Estimated by a model fitted to DFT

R-3m Bi2GeTe4(0001) on Cmc21 Ag5SbS4(110) was studied in ML-estimated r²SCAN+rVV10, where its work of separation (WoS) equals 0.3 J m-2.
Within ML-estimated r²SCAN+rVV10, Fm-3m Pt(111) on Pm-3m NbRh3(100) is found to have a work of separation (WoS) of 5.3 J m-2.
Within ML-estimated r²SCAN+rVV10, tetragonal SrO2(001) grown on rock-salt TmN(100) is found to have a work of separation (WoS) of 1.7 J m-2.
β-Mo2N(001) grown on orthorhombic CaAg(111) was studied in ML-estimated r²SCAN+rVV10, where its work of separation (WoS) equals 1.9 J m-2.
Pnma Co2Si(001) on Pm-3n V3Si(100) was studied in ML-estimated r²SCAN+rVV10, where its work of separation (WoS) equals 4.4 J m-2.
Within ML-estimated r²SCAN+rVV10, orthorhombic Cu2SnTe3(010) grown on orthorhombic Sr2SnS4(100) (remark: this method failed a lab check: work of separation) is found to have a work of separation (WoS) of 0.5 J m-2.
Within ML-estimated r²SCAN+rVV10, cubic Mg2Sn(110) grown on orthorhombic Sb2Se3(100) is found to have a work of separation (WoS) of 0.5 J m-2.
fcc Au(111) grown on cubic Bi2Sn2O7(110) was studied in ML-estimated r²SCAN+rVV10 (remark: this method failed a lab check: work of separation), where its work of separation (WoS) equals 0.6 J m-2.
Within ML-estimated r²SCAN+rVV10, hexagonal CdS(10-10) grown on hexagonal MnTe(10-10) is found to have a work of separation (WoS) of 0.8 J m-2.
Within ML-estimated r²SCAN+rVV10, Co(0001) in contact with CdF2(110) (remark: this method failed a lab check: a work of adhesion's change between two substrates) is found to have an interfacial cleavage energy of 1.1 J m-2.
Within ML-estimated r²SCAN+rVV10, orthorhombic Pd2B(101) grown on hexagonal TaS2(0001) is found to have a work of separation (WoS) of 1.2 J m-2.
Within ML-estimated r²SCAN+rVV10, cubic Ca(100) grown on cubic Nb3Sn(100) is found to have a work of separation (WoS) of 1.9 J m-2.
hexagonal AuSn(10-10) grown on tetragonal FePd(001) was studied in ML-estimated r²SCAN+rVV10, where its work of separation (WoS) equals 2.6 J m-2.
Within ML-estimated r²SCAN+rVV10, hexagonal Ti(0001) grown on B2 ErMg(100) is found to have a work of separation (WoS) of 2.9 J m-2.
Pnma TiSi(001) on R-3m SrSn2As2(0001) was studied in ML-estimated r²SCAN+rVV10, where its work of separation (WoS) equals 1.1 J m-2.
rhombohedral PdCoO2(01-12) grown on CsCl-type TmTl(100) was studied in ML-estimated r²SCAN+rVV10, where its work of separation (WoS) equals 3.9 J m-2.
orthorhombic SrSn(010) grown on hexagonal TiB2(10-12) was studied in ML-estimated r²SCAN+rVV10, where its work of separation (WoS) equals 1.6 J m-2.
Within ML-estimated r²SCAN+rVV10, cubic YN(100) grown on orthorhombic BaZnF4(010) is found to have a work of separation (WoS) of 0.6 J m-2.
P6/mmm LaCu2(0001) on P63/mmc Zr(0001) was studied in ML-estimated r²SCAN+rVV10, where its work of separation (WoS) equals 3.4 J m-2.
Within ML-estimated r²SCAN+rVV10, I4/mcm W5Si3(110) on P63/mmc Re(0001) is found to have a work of separation (WoS) of 5.4 J m-2.
tetragonal BaS3(101) grown on cubic SrF2(111) was studied in ML-estimated r²SCAN+rVV10, where its work of separation (WoS) equals 0.4 J m-2.
orthorhombic HfSi2(010) grown on body-centered tetragonal In(001) was studied in ML-estimated r²SCAN+rVV10, where its work of separation (WoS) equals 2 J m-2.
cubic LuRh2(110) grown on half-Heusler YNiSb(110) was studied in ML-estimated r²SCAN+rVV10 (remark: this method failed a lab check: work of separation), where its work of separation (WoS) equals 2.8 J m-2.
Within ML-estimated r²SCAN+rVV10, orthorhombic YSi(010) grown on cubic RbGeI3(110) (remark: this method failed a lab check: work of separation) is found to have a work of separation (WoS) of 1.3 J m-2.